Co (P4132), dilute Fe solute by ML-r2SCAN → solution energy relative to the elemental solute 0.0 eV
Mo$_{12}$CrTi$_{7}$Li$_{16}$C$_{36}$ (P$\bar{6}$m2) by ML-r2SCAN → estimated E$_{gap}$ 0.0 eV
CuKBr$_{3}$ (P2$_{1}$/c) by ML-r2SCAN → E$_{f}$ -1.0 eV atom⁻¹
AgFrGeAs$_{3}$ (100) (P42$_{1}$2) by ML-r2SCAN → VBM depth below vacuum 3.5 eV